Learned estimates of DFT results for possibly hypothetical materials (not calculations).

formula	space group	method	remark	result
ZnGeP2(110)/Bi2MoO6(100) interface	-	ML-r2SCAN+rVV10	-	interface dipole potential step ΔV 0.2 eV
Mg3La2Ge3	Cmcm, orthorhombic	ML-r2SCAN meta-GGA	-	SOC-corrected formation energy -0.6 eV atom⁻¹
YScSiTe	Cmcm	ML-r2SCAN meta-GGA	probably metallic, and in good metals electrons carry most of the heat	κ_ph,min 0.74 W/m·K
Cd4As2WO12	P21, monoclinic	ML-r2SCAN shifted to the HSE06 gap	-	n(589 nm) 2.1